Please note that all values here are machine-learned estimates of the indicated method's results, not actual calculations or measurements. Some random noise has been added.

For a system consisting of As on the Si sublattice at the interface of NbC on Si(001) (remark: an idealized interface), the ML-predicted r2SCAN dopant segregation energy (positive if the dopant prefers the semiconductor interior to every interface site) is -0.6 eV.
Note on Cd(0001) on rhenium diboride-type ReB2(10-10) with H impurities at 1.1e15 cm⁻² where the two meet (remark: not checked against measurements): impurity-modified work of separation with ML-predicted r2SCAN is 0.5 J/m2.
The entry for an interstitial Cr atom and a single Cd atom replacing Ga side by side in InGaZnO4 records the ML-predicted HSE06 neutral complex binding energy as 3.70 eV.
Result for the Ta(110)/C54-type TiSi2(010) stack with B at a coverage of 0.88 ML between the layers (remark: this method has passed no lab check, and failed one on pairs that react), ML-predicted r2SCAN+rVV10 level, relaxed adhesion energy (work per area to split the interface, minimized over which surface keeps the impurity): 4.30 J/m².
If you need the segregation energy (negative when the best interface site is more stable than a site inside the semiconductor) for Zn on a host lattice site at the Ge(111) face beneath a layer of Nb5Si3 (remark: an idealized interface), ML-predicted r2SCAN gives about -1.3 eV.
The table lists the ML-predicted r2SCAN relaxed interfacial work of separation for a layer of Os(0001) on a substrate of CaF2(111) (fluorite structure) with an amount of H equivalent to 0.15 ML sandwiched between them (remark: not checked against measurements) as about 0.6 J/m².
Density functional theory with ML-predicted HSE06 puts the binding energy (energy released when two neutral defects form a neutral pair) for a single C atom replacing Sb and substitutional Cd on the Ga site side by side in GaSb (F-43m) at 0.2 eV.
Going by ML-predicted HSE06, the neutral-pair binding energy for an interstitial C atom adjacent to an interstitial Cu atom in zinc-blende GaAs should be 1.6 eV.
ML-predicted HSE06 puts the defect-defect binding energy for Ba occupying one Mo site and Sr substituting for Mo in adjacent positions in the monolayer MoSe2 lattice (remark: all defects neutral) at about 1.1 eV.
According to ML-predicted HSE06, the interstitial trapping energy for a vacancy with three Si on neighbouring lattice sites in Ge after capturing the Pt interstitial (remark: all defects neutral) equals about 5.0 eV.
Going by ML-predicted r2SCAN, the best-site segregation energy for one Cr atom in an interstitial position at the junction of W and Ge(001) (remark: an idealized interface) should be -2.60 eV.
For a vacant site bordered by two Al in substitutional positions in silicon with an interstitial Cl atom attached (remark: all defects neutral), ML-predicted HSE06 gives the interstitial trapping energy as about 4.5 eV.
For the Mo interstitial at the junction of ErAs and Ge(110) (remark: an idealized interface), the ML-predicted r2SCAN segregation energy is -2.57 eV.
The ML-predicted HSE06 binding energy (energy released when two neutral defects form a neutral pair) for a substitutional Ca atom with a monovacancy as its nearest neighbour in silicon is about 3.54 eV.
Here the pair binding energy for one Ni atom in an interstitial position immediately neighbouring one N atom in place of a host Si atom in Si (remark: all defects neutral) is given by ML-predicted HSE06 as 0.8 eV.
Note on the nearest-neighbour configuration of Sc substituting for Ge and C on the O sublattice in GeO2 (P42/mnm): pair binding energy (energy of the isolated neutral defects minus that of the neutral pair) with ML-predicted HSE06 is 0.3 eV.
